Approximate values from a learned model for materials that may not exist.

crystal	symmetry	system	theory	remark	result
CuNiCoFeO4	R3m	-	ML-r2SCAN+U	-	me* 3.3 m0
Li6W3O8(TeO3)4	C2/c	Te vacancy	ML-HSE	further charges may be stable	charge-state transition level (0/+1) referenced to the VBM 1.41 eV
Ca4Sc9Au2N4 (10-12) surface	P63/mmc	-	ML-RPBE	-	O adsorption energy (RPBE) -3.36 eV
ordered Ba0.2Sr0.8Te	C2/m	vacant Te site (Va_Te), growth conditions most conducive to defect formation	ML-r2SCAN with HSE06 band edges	further charges may be stable	ΔHf (EF = E_VBM + Eg/2) -0.37 eV
Pb3O4	Pbam	-	ML-r²SCAN	-	electronic dielectric constant 5.90
Si3B4	C2/m	-	ML-r²SCAN	-	estimated bandgap 0.00 eV
amorphous Ta66Si34 oxynitride with 28% N	-	-	ML-r²SCAN	a learned potential made the glass	formation energy per atom -2.31 eV/atom
AlP0.4375As0.5625/Ga0.5625In0.4375Sb interface grown on In0.55Ga0.45As(001)	-	-	ML-HSE06 with spin–orbit coupling	this method failed a lab check	CBM of In0.4375Ga0.5625Sb relative to AlAs0.5625P0.4375 0.27 eV